Estimated by a model fitted to DFT

At the ML-estimated HSE06 hybrid DFT level, the (W_Hf + Re_Hf) complex in baddeleyite-type HfO2 (remark: shallow levels aren't counted) shows a (4+/3+) transition level above the valence band of 2.17 eV.
At the surrogate HSE06 hybrid DFT level, the (Na_i + Mg_Ga) complex in beta-Ga2O3 in No. 12 (remark: shallow levels aren't counted) shows a (+/0) donor level above the valence band of 0.44 eV.
According to ML-predicted HSE06 hybrid DFT, Sr on Zr's site next to interstitial Be in monoclinic ZrO2 in P21/c (remark: shallow levels aren't counted) has a (2+/0) transition level above the valence band of 0.87 eV.
According to ML-predicted HSE06 hybrid DFT, Cu on Ga's site next to Sc on Ga's site in wurtzite GaN in P63mc (remark: shallow levels aren't counted) has a (0/−) acceptor level above the valence band of 0.71 eV.
According to estimated HSE06 hybrid DFT, the (Zn_Si + As_O) complex in quartz (SiO2) in No. 154 (remark: shallow levels aren't counted) has a (0/−) acceptor level above the valence band of 3.36 eV.
According to ML-estimated HSE06 hybrid DFT, the (V_O + Zr_Mg) complex in MgO in No. 225 (remark: shallow levels aren't counted) has a (3+/2+) triple donor level above the valence band of 2.48 eV.
At the surrogate HSE06 hybrid DFT level, the (Cr_i + W_La) complex in rhombohedral perovskite AlLaO3 (remark: shallow levels aren't counted) shows a (3+/2+) triple donor level above the valence band of 2.85 eV.
According to ML-estimated HSE06 hybrid DFT, the (Zn_La + Ca_La) complex in hexagonal La2O3 in No. 164 (remark: shallow levels aren't counted) has a (0/−) acceptor level above the valence band of 1.01 eV.
According to ML-predicted HSE06 hybrid DFT, the (S_N + Al_Si) complex in beta-Si3N4 (remark: shallow levels aren't counted) has a (+/0) donor level above the valence band of 0.16 eV.
At the surrogate HSE06 hybrid DFT level, the (Ga_Al + As_N) complex in wurtzite AlN in No. 186 (remark: shallow levels aren't counted) shows a (2+/+) double donor level above the valence band of 0.72 eV.
According to ML-estimated HSE06 hybrid DFT, the (F_Si + Cl_C) complex in 4H-SiC (remark: shallow levels aren't counted) has a (+/0) donor level above the valence band of 1.53 eV.
According to estimated HSE06 hybrid DFT, the (Cu_Ti + Be_Ti) complex in anatase TiO2 (remark: shallow levels aren't counted) has a (3−/4−) transition level above the valence band of 2.08 eV.